Machine-learning estimates, not calculations

alpha-SnO (P4/nmm), Mo–Si defect pair (Mo_{Sn}–Si_{Sn})
functional: ML-HSE
remark: shallow levels aren't counted
trap level Et − Ev (2+/+): 0.4 eV

2H-WS₂, Ge–Ti defect pair (Ge_{W}–Ti_{W})
functional: ML-predicted HSE
remark: shallow levels aren't counted
trap level Et − Ev (2−/3−): 1.32 eV

HfSiO₄ (I4₁/amd), Al–Re defect pair (Al_{Si}–Re_{Si})
functional: estimated HSE
remark: shallow levels aren't counted
trap level Et − Ev (2−/3−): 6.72 eV

HfZrO4 (Pc), C on Hf's site next to Te on O's site, an ordered alloy
functional: ML-predicted HSE
remark: shallow levels aren't counted
trap level Et − Ev (2+/0): 2.2 eV

monoclinic ZrO₂ (P2₁/c), Y–O defect pair (Y_{Zr}–Oᵢ)
functional: surrogate HSE
remark: shallow levels aren't counted
trap level Et − Ev (−/3−): 2.65 eV

InGaZnO₄ (P2/m), Zr–Fe defect pair (Zr_{Ga}–Feᵢ), ordered alloy
functional: ML-HSE
remark: shallow levels aren't counted
trap level Et − Ev (2+/+): 2.42 eV

monoclinic HfO₂ (P2₁/c), B–F defect pair (B_{Hf}–F_{O})
functional: surrogate HSE
remark: shallow levels aren't counted
trap level Et − Ev (+/0): 0.71 eV

cubic InP (F4̄3m), Cl–Nb defect pair (Cl_{P}–Nb_{In})
functional: surrogate HSE
remark: shallow levels aren't counted
trap level Et − Ev (3+/2+): 0.04 eV

beta-Si₃N₄, I–Zr defect pair (I_{N}–Zr_{Si})
functional: ML-predicted HSE
remark: shallow levels aren't counted
trap level Et − Ev (+/0): 3.27 eV

ceria (CeO₂), Cl–Co defect pair (Clᵢ–Coᵢ)
functional: surrogate HSE
remark: shallow levels aren't counted
trap level Et − Ev (+/0): 2.64 eV

α-quartz SiO₂ (P3₂21), Ca–N defect pair (Ca_{Si}–N_{O})
functional: ML-HSE
remark: shallow levels aren't counted
trap level Et − Ev (−/2−): 4.86 eV

C (Fd3̄m), substitutional Sn adjacent to substitutional vanadium
functional: ML-estimated HSE
remark: shallow levels aren't counted
trap level Et − Ev (+/0): 2.69 eV

A-type La₂O₃, Fe–Ni defect pair (Feᵢ–Niᵢ)
functional: estimated HSE
remark: shallow levels aren't counted
trap level Et − Ev (2+/+): 2.79 eV

corundum (Al₂O₃), Si–Na defect pair (Si_{Al}–Naᵢ)
functional: ML-HSE
remark: shallow levels aren't counted
trap level Et − Ev (2+/0): 6.19 eV

zincite (ZnO), F–Cu defect pair (F_{O}–Cuᵢ)
functional: ML-predicted HSE
remark: shallow levels aren't counted
trap level Et − Ev (3+/2+): 0.36 eV

h-BN, B–In defect pair (B_{N}–In_{B})
functional: estimated HSE
remark: shallow levels aren't counted
trap level Et − Ev (3+/2+): 0.19 eV